ML-r²SCAN+rVV10 gives the Y (10-10)/MoS₂ monolayer junction an unrelaxed work of separation W_sep of 2.3 J/m2.
ML-r2SCAN predicts that a dilute Bi impurity in gold [Pm-3n] has a solution energy E_sol (elemental solute reference) of 0.7 eV.
ML-HSE06 predicts that Sc₇Y₈SbO₂₄ [P-1] has an estimated band gap of 3.6 eV.
ML-r²SCAN+rVV10 gives I4/mcm Fe2B(001) on F-43m ZnTe(110) (remark: this method failed a lab check) a work of separation per unit area of 1.5 J/m2.